Surrogate-model predictions

Within surrogate HSE06, a nearest-neighbor pair of a Cl atom at an interstitial site and Al at a Ti site in rutile (TiO2) (remark: shallow levels aren't counted) is found to have a ε(+1/0) referenced to the valence band edge of 0.5 eV.

A complex of In substituting for Zr and N at an O site in monoclinic ZrO2 was studied in ML-estimated HSE06 (remark: shallow levels aren't counted), where its thermodynamic charge transition level (+6/+4) from the valence band equals 0.33 eV.

Within estimated HSE06, the nearest-neighbour configuration of substitutional W on the Zn site and the Na-on-Zn substitution in InGaZnO4 (space group P2/m) (an ordered alloy) (remark: shallow levels aren't counted) is found to have a location of ε(+2/+1) above the valence band edge of 2.45 eV.

Within ML-estimated HSE06, Zn substituting for Y beside substitutional Hf on the Y sublattice in cubic Y2O3 (remark: shallow levels aren't counted) is found to have a transition level above valence band (+2/+1) of 0.62 eV.

Y replacing a Hf atom next to an O interstitial in monoclinic HfO2 was studied in surrogate HSE06 (remark: shallow levels aren't counted), where its +2/+1 ionization level above the VBM equals 0.24 eV.

A complex of Zr at a Zn site and a Ni_i interstitial in wurtzite ZnO was studied in ML-predicted HSE06 (remark: shallow levels aren't counted), where its (+4/+3) level measured from the valence band maximum equals 0.21 eV.

O at an interstitial site directly beside C substituting for O in beta-Ga2O3 was studied in surrogate HSE06 (remark: shallow levels aren't counted), where its 0/-2 level, VBM-referenced equals 3.79 eV.

Within ML-HSE06, a B_Si substitution next to substitutional C on the Si sublattice in beta-Si3N4 (space group P63/m) (remark: shallow levels aren't counted) is found to have a ε(-1/-2) above the valence band maximum of 4.54 eV.

Within surrogate HSE06, the In_Sn-Mn_Sn pair in rutile SnO2 (remark: shallow levels aren't counted) is found to have a (+1/0) level measured from the valence band maximum of 0.75 eV.

B in place of one Si atom paired with a Si vacancy in alpha-quartz SiO2 was studied in surrogate HSE06 (remark: shallow levels aren't counted), where its transition level above valence band (-1/-2) equals 4.82 eV.

The Ba-on-B substitution as a nearest neighbour of a single Cu atom replacing B in cubic BAs (space group F-43m) was studied in ML-HSE06 (remark: shallow levels aren't counted), where its ε(+1/0) above the valence band maximum equals 0.38 eV.

W on Al's site next to interstitial vanadium (V, which isn't a vacancy) in zinc-blende AlAs (space group F-43m) was studied in surrogate HSE06 (remark: shallow levels aren't counted), where its (+2/+1) charge transition level above the VBM equals 0.88 eV.

A nearest-neighbor pair of Si on the Be site and substitutional F on the O sublattice in wurtzite BeO was studied in ML-predicted HSE06 (remark: shallow levels aren't counted), where its transition level above valence band (-1/-3) equals 8.52 eV.

Within ML-predicted HSE06, F substituting for O with the Sb-on-In substitution as its nearest neighbour in bixbyite In2O3 (remark: shallow levels aren't counted) is found to have a transition level above valence band (+3/+2) of 2.35 eV.

Mg substituting for Zr as a nearest neighbour of one Nb atom in place of a host Zr atom in zircon, ZrSiO4 was studied in ML-estimated HSE06 (remark: shallow levels aren't counted), where its position of the +2/+1 level above the VBM equals 0.11 eV.

The S_P substitutional defect in the first coordination shell of substitutional Ta on the In site in zinc-blende InP (space group F-43m) was studied in surrogate HSE06 (remark: shallow levels aren't counted), where its ε(+2/+1) above the valence band maximum equals 0.55 eV.

Se at a site normally held by As and interstitial Fe on neighbouring sites in zinc-blende GaAs was studied in estimated HSE06 (remark: shallow levels aren't counted), where its thermodynamic charge transition level (+2/+1) from the valence band equals 0.35 eV.

Within surrogate HSE06, a complex of a Cd atom occupying a C site and Zn replacing a Si atom in 4H-SiC (remark: shallow levels aren't counted) is found to have a transition level above valence band (0/-1) of 1.42 eV.

Ge on C's site next to Pd on C's site in diamond was studied in ML-predicted HSE06 (remark: shallow levels aren't counted), where its transition level above valence band (-1/-2) equals 4.36 eV.

Within ML-predicted HSE06, a C_Zr substitution paired with Cd on the Zr site in Hf0.5Zr0.5O2 in hafnia's polar orthorhombic form, with Hf and Zr in alternate (001) planes (remark: shallow levels aren't counted) is found to have a E(-2/-4) − E_VBM of 4.62 eV.

Within ML-HSE06, the O_Sb substitutional defect immediately neighbouring Ga on the Sb sublattice in zinc-blende GaSb (space group F-43m) (remark: shallow levels aren't counted) is found to have a (+1/0) level measured from the valence band maximum of 0.01 eV.

Interstitial Fe and substitutional Mo on the Ga site on neighbouring sites in wurtzite GaN (space group P63mc) was studied in ML-HSE06 (remark: shallow levels aren't counted), where its thermodynamic +2/+1 level above the valence band equals 1.59 eV.

Within ML-estimated HSE06, the nearest-neighbour configuration of the Ca-on-La substitution and the C_La substitutional defect in hexagonal La2O3 (remark: shallow levels aren't counted) is found to have a position of the 0/-4 level above the VBM of 4.15 eV.

Within surrogate HSE06, the In_B-Si_B complex in h-BN (remark: shallow levels aren't counted) is found to have a ε(0/-1) above the valence band maximum of 3.59 eV.

Within estimated HSE06, substitutional Zr on the Al site paired with Na at an interstitial site at nearest-neighbour distance in α-Al2O3 (remark: shallow levels aren't counted) is found to have a transition level above valence band (+2/+1) of 5.56 eV.

A complex of arsenic replacing an oxygen atom and a Zn_Ge substitution in rutile GeO2 was studied in ML-HSE06 (remark: shallow levels aren't counted), where its (-2/-3) level measured from the valence band maximum equals 3.43 eV.

Substitutional Cl on the N site adjacent to a single N vacancy in sinoite (Si2N2O) was studied in ML-estimated HSE06 (remark: shallow levels aren't counted), where its +1/-1 level, VBM-referenced equals 4.39 eV.

Within ML-estimated HSE06, As on O's site next to Y on Ti's site in tetragonal SrTiO3 (space group I4/mcm) (remark: shallow levels aren't counted) is found to have a ε(-1/-2) referenced to the valence band edge of 2.1 eV.

The Te_Si substitutional defect adjacent to an extra Na atom between lattice sites in diamond cubic Si (space group Fd-3m) was studied in ML-HSE06 (remark: shallow levels aren't counted), where its energy of the +3/+2 transition above the valence band top equals 0.23 eV.

Zirconium at a tin site beside a P_O substitution in romarchite (SnO) was studied in estimated HSE06 (remark: shallow levels aren't counted), where its thermodynamic +1/0 level above the valence band equals 0.17 eV.

Sc on Si's site next to interstitial Ni in zinc-blende SiGe (an ordered alloy) was studied in ML-predicted HSE06 (remark: shallow levels aren't counted), where its ε(+1/0) above the valence band maximum equals 0.05 eV.

Within ML-estimated HSE06, a nearest-neighbor pair of interstitial potassium and a Na_Al substitution in wurtzite AlN (remark: shallow levels aren't counted) is found to have a transition level above valence band (0/-1) of 1.28 eV.